# Predictions of a model fitted to DFT for possibly hypothetical materials (not simulated directly)

[ML-r²SCAN] nickel in iridium at 450 K: free energy of segregation to grain boundaries = -0.23 eV
[ML-r²SCAN] Be in hcp Co at 400 K: free energy of segregation to grain boundaries = -0.30 eV
[ML-r²SCAN] N in Cu at 450 K: free energy of segregation to grain boundaries = -0.66 eV
[ML-r²SCAN] hydrogen in molybdenum at 400 K: free energy of segregation to grain boundaries = -0.94 eV
[ML-r²SCAN] calcium in copper at 800 K: free energy of segregation to grain boundaries = -1.33 eV
[ML-r²SCAN] Fe in Ir at 400 K: free energy of segregation to grain boundaries = -0.18 eV
[ML-r²SCAN] lead in palladium at 850 K: free energy of segregation to grain boundaries = -0.31 eV
[ML-r²SCAN] sodium in aluminum at 900 K: free energy of segregation to grain boundaries = -0.76 eV
[ML-r²SCAN] potassium in titanium at 650 K: free energy of segregation to grain boundaries = -0.51 eV
[ML-r²SCAN] C in hcp Co at 600 K: free energy of segregation to grain boundaries = -0.56 eV
[ML-r²SCAN] indium in aluminum at 800 K: free energy of segregation to grain boundaries = -0.50 eV
[ML-r²SCAN] molybdenum in rhodium at 900 K: free energy of segregation to grain boundaries = -0.16 eV
[ML-r²SCAN] Rh in Al at 500 K: free energy of segregation to grain boundaries = -0.51 eV
[ML-r²SCAN] oxygen in cobalt at 550 K: free energy of segregation to grain boundaries = -1.04 eV
[ML-r²SCAN] iodine in tungsten at 850 K: free energy of segregation to grain boundaries = -2.32 eV
[ML-r²SCAN] vanadium in tungsten at 750 K: free energy of segregation to grain boundaries = -0.16 eV